TaScNi2O6 in R3
functional: ML-DFT-r2SCAN
hole effective mass mp*: 7.3 m_e

rubidium carbonate (Rb2CO3) in Pnma
functional: ML-DFT-r2SCAN
predicted bandgap: 4.04 eV

Li2CsSb in R-3m, (10-11) surface
functional: ML-r2SCAN+rVV10
surface energy σ: 0.36 J/m^2

Ca(111) coating on Al-terminated Ta2AlC(0001)
functional: ML-r2SCAN+rVV10
remark: this method failed a lab check
work of separation: 1.96 J/m^2

Sm2Ba3O6 in R-3c, (0001) surface
functional: ML-DFT-r2SCAN
surface energy σ: 0.81 J/m^2

PbHfO3–CaHfxSn1−xO3 (x = 0.5) heterointerface on PrScO3(001)
functional: an ML model of a dielectric-dependent hybrid with spin–orbit coupling
remark: this method failed a lab check
valence band offset Ev(PbHfO3) − Ev(CaHf0.5Sn0.5O3): 1.42 eV

Zn2GaAsO6 in C2/c, N on O's site
functional: ML-r2SCAN with HSE06 band edges
remark: further charges may be stable
(+/0) level relative to the valence band maximum: 0.92 eV

Al(111) on Ti2N(101) (anti-rutile structure)
functional: ML-r2SCAN+rVV10
remark: this method failed a lab check
work of separation: 2.77 J/m^2